Estimates for ideal, clean interfaces

Within surrogate r²SCAN+rVV10, WC-type zirconium monotelluride (101̄0) deposited on fcc platinum(110) is found to have an interfacial work of separation of 2.33 J/m².

Within surrogate r²SCAN+rVV10, fcc platinum(100) deposited on cubic yttrium nitride (100) (remark: this method failed a lab check: work of separation) is found to have an interfacial work of separation of 2.67 J/m².

monoclinic Hf₂Te(001) deposited on trigonal tellurium(101̄0) was studied in surrogate r²SCAN+rVV10 (remark: this method failed a lab check: work of separation), where its interfacial work of separation equals 1.03 J/m².

cubic zinc selenide (110) deposited on perovskite neodymium scandate (100) was studied in surrogate r²SCAN+rVV10, where its interfacial work of separation equals 1.18 J/m².

Within surrogate r²SCAN+rVV10, hexagonal tungsten carbide (101̄1) deposited on hexagonal titanium monoselenide (101̄0) is found to have an interfacial work of separation of 2.71 J/m².

cubic Co₂MnSi(111) deposited on hexagonal holmium(101̄1) was studied in surrogate r²SCAN+rVV10, where its interfacial work of separation equals 4.03 J/m².

Pm-3m BaNbO3(100) on P-421m BaS3(100) was studied in surrogate r²SCAN+rVV10 (remark: this method failed a lab check: work of separation), where its interfacial work of separation equals 1.53 J/m².

I41md TaAs(001) on I-42d MgGeAs2(110) was studied in surrogate r²SCAN+rVV10 (remark: this method failed a lab check: work of separation), where its interfacial work of separation equals 2.69 J/m².

Im-3m Ta(100) on P-4m2 InGaSb2(100) [zincblende (110)] was studied in surrogate r²SCAN+rVV10 (remark: this method failed a lab check: work of separation), where its interfacial work of separation equals 2.78 J/m².

Within surrogate r²SCAN+rVV10, tetragonal dicobalt boride (101) deposited on orthorhombic Ca₃SiO(100) (remark: this method failed a lab check: work of separation) is found to have an interfacial work of separation of 1.86 J/m².

Within surrogate r²SCAN+rVV10, rutile iridium oxide (110) deposited on tetragonal BaAu₂O₄(101) (remark: this method failed a lab check: work of separation) is found to have an interfacial work of separation of 1.56 J/m².

Within surrogate r²SCAN+rVV10, Fm-3m Pt(111) on Fm-3m Al(100) is found to have an interfacial work of separation of 4.94 J/m².